Surrogate-model predictions

surrogate HSE06 predicts that a complex of calcium replacing a molybdenum atom and titanium replacing a molybdenum atom in 2H-MoS2 (P63/mmc) has a binding energy (positive if they attract) (Fermi level at the conduction band's bottom) of -1.32 eV. surrogate HSE06 predicts that Cl on the P sublattice directly beside the N-on-P substitution in zinc-blende InP has a stabilization energy of the pair in Cl_P(0) + N_P(0) → Cl_P–N_P(0) of 0.27 eV. ML-predicted HSE06 predicts that Ag on Hf's site next to Re on Hf's site in polar orthorhombic HfO2 has a pair binding energy (Ag_Hf(-3) + Re_Hf(0) → Ag_Hf–Re_Hf(-3)) of 0.23 eV. ML-HSE06 gives substitutional C on the As site in the first coordination shell of H at an interstitial site in zinc-blende GaAs a binding energy (positive if they attract) (Fermi level at the valence band's top) of 1.36 eV. estimated HSE06 gives Al in place of one Si atom next to a Ga_Si substitution in silicon a neutral-state association energy of 0.6 eV. surrogate HSE06 predicts that Ga on Si's site next to interstitial N in 4H-SiC has a complex binding energy for total charge -1 of 0.07 eV. ML-predicted HSE06 predicts that I at a site normally held by O next to one Y atom in place of a host Zr atom in zircon-type ZrSiO4 has a stabilization energy of the pair in I_O(+1) + Y_Zr(-1) → I_O–Y_Zr(0) of 0.62 eV. surrogate HSE06 gives Cd on Ga's site next to Mn on Ga's site in monoclinic Ga2O3 an association energy for Cd_Ga(0) + Mn_Ga(+2) → Cd_Ga–Mn_Ga(+2) of 0.33 eV.